A fitted model's guesses for materials that may not exist

1. Zn4GaAlAs2Se4 (Pc): ML-DFT (r2SCAN) CBM effective mass 0.133 m0
2. Cs$_{2}$TeSe$_{4}$ (#113): ML-r2SCAN+rVV10 CBM effective mass 0.66 m0
3. U$_{2}$Na$_{3}$O$_{8}$ (#166): ML-DFT (r2SCAN) CBM effective mass 20.6 m0
4. K$_{2}$H$_{4}$TeO$_{6}$ (#15): ML-r2SCAN+rVV10 CBM effective mass 0.59 m0
5. Sc2In9Ga3Se15S6 (P1): ML-r2SCAN+rVV10 CBM effective mass 0.28 m0
6. CrAgLiF$_{6}$ (#102): ML-r2SCAN+U CBM effective mass 6.2 m0
7. lanthanum orthoantimonate (#8): ML-DFT (r2SCAN) CBM effective mass 0.55 m0
8. WV$_{2}$MgO$_{8}$ (#123): ML-r2SCAN+U CBM effective mass 2.9 m0
9. Tb$_{4}$La$_{2}$Te$_{6}$S$_{3}$ (#70): ML-r2SCAN+rVV10 CBM effective mass 0.43 m0
10. CaTiF6 (C2/m): ML-r2SCAN+rVV10 CBM effective mass 9.6 m0
11. Mg$_{10}$Ge$_{3}$O$_{16}$ (#166): ML-r2SCAN+U CBM effective mass 0.39 m0
12. AsCu2GaS4 (I-42m): ML-DFT (r2SCAN) CBM effective mass 0.71 m0